None of the values below was calculated or measured; each is a machine-learned estimate of what the named method would yield. Some random noise has been added.

What does estimated HSE06 give for the binding energy (drop in energy from two distant neutral defects to one neutral pair) of an interstitial H atom immediately neighbouring substitutional vanadium on the Si site in Si (Fd-3m)? 1.65 eV.
If estimated HSE06 is used for an interstitial Zr atom and the Na interstitial in adjacent positions in the SiGe lattice (remark: all defects neutral), the resulting defect-pair binding energy is 1.02 eV.
In the case of the 1NN complex of vanadium occupying one Si site with an extra B atom between lattice sites in Si, the neutral-pair binding energy from estimated HSE06 is about 2.0 eV.
If you need the defect-defect binding energy for a pair of adjacent defects in SiGe (F-43m) comprising Fe substituting for Ge and a single Cu atom replacing Si (remark: all defects neutral), estimated HSE06 gives about 0.5 eV.
The estimated HSE06 total binding energy for the vacancy-centred Bi3SeV cluster in germanium (remark: all defects neutral) is about 6.7 eV.
Density functional theory with estimated HSE06 puts the interstitial trapping energy (energy before capture minus energy after, neutral charge states throughout) for interstitial Ag trapped by a cluster of one C substituted next to a vacancy in germanium at 4.00 eV.
Within the estimated HSE06 approximation, the pair binding energy (neutral charge states, negative if unbound) for substitutional C on the Ge site next to B on the Ge sublattice in germanium takes the value -0.5 eV.
Here the neutral-pair binding energy for W at an interstitial site directly beside Be on the Ge sublattice in Ge is given by estimated HSE06 as about 1.47 eV.
With exchange and correlation described by estimated HSE06, the neutral-state binding energy for Mn substituting for Si immediately neighbouring Sc occupying one Ge site in SiGe (F-43m) is 1.80 eV.
We consider one Pt atom in an interstitial position directly beside one Fe atom in an interstitial position in SiGe, ordered as zinc blende (the real alloy is random), for which the estimated HSE06 binding energy (drop in energy from two distant neutral defects to one neutral pair) is about 0.8 eV.
For SiGe with Ru substituting for Si sitting right next to Pt substituting for Si (remark: all defects neutral), we find the estimated HSE06 pair binding energy to be 0.17 eV.
This section concerns a complex of substitutional In on the Si site and a single N interstitial at nearest-neighbour separation in silicon (remark: all defects neutral), whose defect-pair binding energy in estimated HSE06 is about 1.1 eV.
With estimated HSE06, the neutral-pair binding energy (positive when the pair is more stable than its separate neutral parts) for a pair of adjacent defects in SiGe, ordered as zinc blende (the real alloy is random) comprising a single As atom replacing Ge and Ru on the Ge sublattice is 1.09 eV.
Based on estimated HSE06, the total association energy (energy released when the vacancy and all dopants come together, all species neutral) for the vacancy-dopant cluster PBe3V in silicon is estimated at about 6.6 eV.
